Calculated results with some random noise added

formula; case; theory; remark; binding energy (positive if they attract) (Fermi level at the host's own trapped hole's level) [eV]
polar orthorhombic HfO2; Zr on the Hf sublattice and C substituting for O on neighbouring sites; approximate HSE06; "C_O–Zr_Hf(+6) has rearranged away from the named sites; the host may rearrange around C_O–Zr_Hf(+6); C_O–Zr_Hf(+6) may not be converged; the host may rearrange around C_O(+6); C_O(+6) may not be converged"; -0.12